Estimates, from a fitted model

Each compound, then its ML-estimated thermal conductivity [W m⁻¹ K⁻¹]
K2Ta2AlN5 | 4.2
N1.6Co0.4CO4 | 2.0
Hf0.8464Sn0.0736Se | 2.6
PrCoSb | 1.8
Sr2Ge0.98Si0.02S4 | 1.2
SrLi4O4 | 4.0
Ba3CaGe2O6 | 1.4
H7PbCl3O4 | 0.9
Ga6Bi2SO15 | 1.8
InNbTe2 | 4.3
Sr2Sn2PdO8 (space group C2/m, no. 12) | 2.7
Cs3Bi2Br6Cl3 | 0.22
LiY0.76Lu0.24F4 | 4.4
CaC2NiO6 | 4.9
Nd3Ga5S12 (space group Ia-3d, no. 230) | 1.9
BiCl5 | 0.64
Pb0.99Ca0.01S (space group Fm-3m) | 2.2
LiBeBi | 8
LiCuP | 31
Cs2MgF4 | 1.1
Zn3SbSe3 | 1.6
Cs2AlAs2 | 0.9
WO0.2S1.8 (space group P63/mmc) | 49
Ba3GaSb3 | 0.9
Ca0.3Sr0.7F2 | 3.7
Sr3Mg2Ti2Fe12O27 | 3.2
C3H6As4S3 | 2.8
Sc2ZrO5 | 6.5
Tl2SiSe3 | 0.45
Sr3In6As7 | 2.9
La2Na6CrSb6 | 1.2
Ca1.008Mg0.9151Zn0.0689Fe0.005Ge0.003C2O6 | 5.1